| formula | space group | case | functional | remark | result |
|---|---|---|---|---|---|
| Si/Si<sub>1−x</sub>Ge<sub>x</sub> (x = 0.40625) heterojunction, strained to GaAs (110) | - | - | ML-HSE06 + SOC | this method failed a lab check | conduction band offset E<sub>c</sub>(Si<sub>0.59375</sub>Ge<sub>0.40625</sub>) − E<sub>c</sub>(Si) 0.2 eV |
| CuPd(110)/rutile-type MgF<sub>2</sub>(110) interface | - | - | ML-r2SCAN+rVV10 with HSE06 band edges | - | Schottky barrier to the conduction band 3.2 eV |
| orthorhombic FeAl<sub>6</sub>(001)/cubic GaSb(110) | - | - | ML-r2SCAN+rVV10 with HSE06 band edges | this method failed a lab check | Schottky barrier to the conduction band 0.5 eV |
| yttrium chromium boride (YCr<sub>6</sub>B<sub>6</sub>) | P321 | one chromium and one boron atom with their lattice sites swapped, charge: 0 | ML-r2SCAN | - | antisite pair formation energy (nearby sites) 2.9 eV |
| YIr gate on ZrO<sub>2</sub> | - | - | ML-r2SCAN | a learned potential made the glass | unrelaxed W<sub>sep</sub> 3.6 J/m^2 |
| In<sub>x</sub>Ga<sub>1−x</sub>As (x = 0.3125)/GaP<sub>1−x</sub>Sb<sub>x</sub> (x = 0.4375) heterojunction, strained to InAs<sub>0.75</sub>P<sub>0.25</sub> (001) | - | - | ML-HSE06 + SOC | this method failed a lab check | conduction band offset E<sub>c</sub>(GaP<sub>0.5625</sub>Sb<sub>0.4375</sub>) − E<sub>c</sub>(In<sub>0.3125</sub>Ga<sub>0.6875</sub>As) 0.6 eV |
| Hg0.6875Zn0.3125Se0.75Te0.25/AlAs0.25Sb0.75 on InAs(001) | - | - | ML-HSE06 + SOC | this method failed a lab check | conduction band offset E<sub>c</sub>(AlAs<sub>0.25</sub>Sb<sub>0.75</sub>) − E<sub>c</sub>(Hg<sub>0.6875</sub>Zn<sub>0.3125</sub>Se<sub>0.75</sub>Te<sub>0.25</sub>) 1.4 eV |
| I-42m Cu2HgGeS4(110) on Pnma LaFeO3(110) | - | - | ML-r2SCAN+rVV10 with HSE06 band edges | - | valence band offset E<sub>v</sub>(Cu<sub>2</sub>HgGeS<sub>4</sub>) − E<sub>v</sub>(LaFeO<sub>3</sub>) 1.3 eV |
| Sr<sub>3</sub>(NbO<sub>4</sub>)<sub>2</sub> | P-1 | - | ML-r2SCAN | - | ε<sub>∞</sub> 3.4 |
| CuAl2 on diamond(111) | - | - | ML-r2SCAN | - | γ<sub>int</sub> 2.9 J/m^2 |
| In<sub>3</sub>Mn gate on SiO<sub>2</sub> | - | - | ML-r2SCAN | a learned potential made the glass; this method failed a lab check | WF_eff 4.1 eV |
| BaAg2MgV2O8 | P-3 | Ba on Ag's site | ML-r2SCAN with HSE06 band edges | further charges may be stable | E(1+/0) - E<sub>VBM</sub> 3.5 eV |
| Hf-Bi compound HfBi | Fm-3m | one bismuth and one hafnium atom with their lattice sites swapped, charge: 0 | ML-r2SCAN+rVV10 | - | antisite pair formation energy (nearby sites) 2.6 eV |
| Mg(ClO<sub>3</sub>)<sub>2</sub>·H<sub>2</sub>O | P2<sub>1</sub>/c | - | ML-r2SCAN0 | - | static dielectric constant κ 4.6 |
| a-SiO<sub>2</sub>/a-HfO<sub>2</sub> (oxide layer: 75% Ti + 25% Sn) | - | - | ML-r2SCAN | a learned potential made the glass; this method failed a lab check; the HfO2 is largely crystalline | V<sub>t</sub> shift -0.13 V |
| single-layer h-BN/Sn(101) interface | - | - | ML-r2SCAN+rVV10 | - | unrelaxed work of adhesion 0.3 J/m^2 |